Predictions of a model fitted to DFT for real and hypothetical materials.

## 4H-SiC with an a-Ba$_2$Ta$_2$O$_7$ overlayer
ML-r2SCAN with hybrid band edges results
remark: a learned potential made the glass; this method failed a lab check
electron barrier: 0.37 eV

## GdFeNi$_4$ (Cmmm)
ML-DFT (r2SCAN) results
bulk modulus: 153 GPa